# Estimates from a network trained on simulations for materials that may not exist

R-3m Pt3Te4(0001) on F-43m InAs(100) was studied in ML-r2SCAN+rVV10 (remark: this method failed a lab check), where its interface separation energy equals 0.5 J m⁻². tetragonal barium peroxide (001) deposited on CsCl-type NdCd(110) was studied in ML-r2SCAN+rVV10 (remark: this method failed a lab check), where its interface separation energy equals 4.3 J m⁻². Within ML-r2SCAN+rVV10, trigonal barium antimonate (112̄0) deposited on 4H-CdBr₂(0001) [4H polytype] (remark: this method failed a lab check) is found to have an interface separation energy of 0.2 J m⁻². Within ML-r2SCAN+rVV10, trigonal Cs₂PtC₂(101̄0) deposited on hexagonal rhenium(0001) (remark: this method failed a lab check) is found to have an interface separation energy of 0.6 J m⁻².